Approximate values from a learned model for known or invented materials:

Formula & Theory & Remark & Work of separation [J/m^2] \\
\hline
tetragonal ScVO₄ (101)/tetragonal CuGaS₂ (101) & ML-r2SCAN+rVV10 & this method failed a lab check & 0.7 \\
hexagonal Zn (0001)/rock-salt LuN (100), lattice match 2 & ML-r2SCAN+rVV10 & this method failed a lab check & 1.1 \\
orthorhombic TiGe₂ (111)/rhombohedral AlF₃ (101̄4) & ML-r2SCAN+rVV10 & this method failed a lab check & 0.4 \\
I41/a ZrGeO4(001) on P-6m2 GaSe(0001) & ML-r2SCAN+rVV10 & this method failed a lab check & 0.3 \\
cubic TiC (100)/CsCl-type ThTe (110), lattice match 2 & ML-r2SCAN+rVV10 & this method failed a lab check & 1.8 \\
hexagonal LiPd (101̄0)/orthorhombic IrSi (101) & ML-r2SCAN+rVV10 & this method failed a lab check & 3.4 \\
hexagonal HfB₂ (101̄1)/fluorite-type NiSi₂ (110) & ML-r2SCAN+rVV10 & this method failed a lab check & 2.9 \\
orthorhombic AlO₂H (100)/orthorhombic Te₂SO₇ (010) & ML-r2SCAN+rVV10 & this method failed a lab check & 0.2 \\
TiO₂ (110) [P4₂/mnm]/cubic La₂O₃ (110) & ML-r2SCAN+rVV10 & this method failed a lab check & 1.3 \\
orthorhombic ZrGe₂ (021)/trigonal Sb₂Te (0001) & ML-r2SCAN+rVV10 & this method failed a lab check & 0.6 \\
trigonal Ge₂Sb₂Te₅ (0001)/SiC (100) [F4̄3m], lattice match 2 & ML-r2SCAN+rVV10 & this method failed a lab check & 2.1 \\
R-3m Bi2GeTe4(0001) on R-3c Al2O3(01-12), fit 2 & ML-r2SCAN+rVV10 & this method failed a lab check & 0.4 \\
cubic KZnF₃ (110)/cubic ZnAl₂O₄ (110) & ML-r2SCAN+rVV10 & this method failed a lab check & 2.4 \\
cubic MgAg (111)/tetragonal MnGa (001) & ML-r2SCAN+rVV10 & this method failed a lab check & 2.5 \\
P-31m Li2ZrF6(10-11) on P-3m1 HfTe2(0001) & ML-r2SCAN+rVV10 & this method failed a lab check & 0.2 \\
cubic ZrRh₃ (110)/grossite CaAl₄O₇ (110) & ML-r2SCAN+rVV10 & this method failed a lab check & 2.3 \\